| compound | symmetry | case | method | remark | result |
|---|---|---|---|---|---|
| Pb(111) bonded to LaInO3(001) | - | - | ML-r2SCAN+rVV10 with HSE06 band edges | - | barrier height ΦBn 1.46 eV |
| amorphous SiO2/HfO2 gate stack with 50% Yb–50% Zr oxide dipole layer | - | - | ML-r²SCAN | a learned potential made the glass; this method failed a lab check; the HfO2 is largely crystalline | ΔVth -0.148 V |
| LaAcO3 | P63cm | single Ac ↔ La site swap, charge: 0 | ML-r²SCAN | - | defect formation energy E_form of a closely spaced antisite pair -0.05 eV |
| Li4CaTi2ZnO8 | Pmn21 | - | ML-r²SCAN | - | static dielectric constant κ 9.2 |
| AgInTe2(001) [I-42d] on top of Bi2Se3(0001) [R-3m] | - | - | ML-r2SCAN+rVV10 | this method failed a lab check | work per unit area to separate the interface into two free surfaces 0.18 J/m2 |
| Hf3Pb on amorphous Al2O3 with 2 O/nm² between them | - | - | ML-r²SCAN | a learned potential made the glass; this method failed a lab check | effective metal work function 3.77 eV |
| LaSc2In2 | P4/mbm | - | ML-r²SCAN | - | bulk modulus B 60 GPa |
| AuGe2Se2 | C2/m | - | ML-r2SCAN+rVV10 | - | formation energy from the elements -0.13 eV/atom |
| TlPrMo2O8 | P4/nnc | (1 0 0)-oriented surface | ML-r²SCAN | 4f levels left out | ionisation energy 7.49 eV |
| Pd3RhGaAl2Si2 | Amm2 | - | ML-r²SCAN | - | formation energy from the elements -0.68 eV/atom |
| Ba3TlIn3Pd7 | I4mm | (312) surface | ML-r²SCAN | - | γ_surf 0.75 J/m2 |
| Ga2AsSb(001) with a Ta3B4 overlayer | - | - | ML-r²SCAN | - | interface energy 1.64 J/m2 |